# Values estimated by a neural network for materials that may not exist (not first-principles results)

ML-HSE06 run on CrBO2 (P21/c) finished: predicted bandgap = 1.35 eV
ML-HSE06 run on Cs7Co4F15 (cesium cobalt fluoride) (P21/c) finished: predicted bandgap = 4.87 eV
ML-HSE06 run on Cs2AuH3 (cesium gold hydride) (R-3m) finished: predicted bandgap = 2.98 eV
ML-HSE06 run on CeAgCl6 (cerium silver chloride) (P21/c) finished: predicted bandgap = 1.50 eV
ML-HSE06 run on Cs3KGa2Si2 (P-42c) finished: predicted bandgap = 1.08 eV
ML-HSE06 run on HfSi5N8 (C2/m) finished: predicted bandgap = 3.39 eV
ML-HSE06 run on ordered Rb0.75K0.25TlCl2 (R-3m) finished: predicted bandgap = 4.48 eV
ML-HSE06 run on GdMnCoGe2 (gadolinium manganese cobalt germanide) (I-4m2) finished: predicted bandgap = 0.00 eV
ML-HSE06 run on ordered ScSb0.375As0.375P0.25 (Cc) finished: predicted bandgap = 0.00 eV
ML-HSE06 run on AcDyAl2O6 (Pmc21) (remark: 4f levels left out) finished: predicted bandgap = 6.60 eV
ML-evGW0 run on CH6O8P2Pu (P-1) finished: predicted bandgap = 4.95 eV
ML-HSE06 run on AlSrB3O6F2 (P21/c) finished: predicted bandgap = 7.81 eV
ML-HSE06 run on SnAg2Ca2Sr5Se3S7 (P-1) finished: predicted bandgap = 1.75 eV
ML-HSEsol run on GaZn15Hg16PTe31 (Cm) finished: predicted bandgap = 0.85 eV
ML-HSE06 run on Ga2BeCuSi3BC8 (Pc) finished: predicted bandgap = 2.10 eV
ML-HSE06 run on Na4LaCe3S8 (R-3m) finished: predicted bandgap = 2.97 eV